Machine-learning estimates, not calculations

Compound  Space group  System  Functional  Result
2H-WSe2  -  As on W's site next to a vacancy of Se  estimated HSE06  binding energy, neutral complex from neutral partners 0.66 eV
baddeleyite-type HfO2  -  nearest-neighbor pair of an extra, interstitial H atom and substitutional Sn on the Hf sublattice  estimated HSE06  complex binding energy, Sn_Hf(0) + H_i(-1) → Sn_Hf–H_i(-1) 0.41 eV
rutile SnO2  -  Ca atom occupying a Sn site next to Nb substituting for Sn  ML-HSE06  binding energy of the complex formed via Ca_Sn(-2) + Nb_Sn(+1) → Ca_Sn–Nb_Sn(-1) 1.37 eV
wurtzite BeO  -  one W atom in place of a host Be atom immediately neighbouring a single Fe atom replacing Be  ML-predicted HSE06  neutral binding energy 0.93 eV
alpha-Ge  -  single B atom replacing Ge as a nearest neighbour of a single C interstitial  estimated HSE06  E_B (neutral) 1.47 eV
zinc-blende InP  F-43m  substitutional Sc on the In site and the Ti-on-In substitution on neighbouring sites  ML-HSE06  equilibrium binding energy at the valence band's top 0.01 eV
4H-SiC  -  nearest-neighbour configuration of one Ta atom in place of a host C atom and the O-on-C substitution  ML-predicted HSE06  binding energy (positive if they attract) (Fermi level at the conduction band's bottom) 1.49 eV
crystalline InGaZnO4, with Ga and Zn ordered in rows  -  Al on In's site next to interstitial F  estimated HSE06  association energy for Al_In(0) + F_i(+1) → Al_In–F_i(+1) 0.63 eV
2H-MoS2  -  Na at an interstitial site and substitutional Re on the Mo site on neighbouring sites  surrogate HSE06  energy released by the reaction Re_Mo(+1) + Na_i(+1) → Re_Mo–Na_i(+2) -0.52 eV
wurtzite AlN  -  Li substituting for Al paired with one P atom in place of a host N atom at nearest-neighbour distance  surrogate HSE06  complex binding energy, Li_Al(+1) + P_N(+2) → Li_Al–P_N(+3) 5.15 eV
zinc-blende SiGe  -  Mn at a site normally held by Si immediately neighbouring Ga occupying one Si site, an ordered alloy  ML-estimated HSE06  fixed-charge binding energy (q = -2) -0.25 eV
c-Si  -  Bi_Si-Co_i complex  ML-estimated HSE06  binding energy (positive if they attract) (between neutral defects) 0.24 eV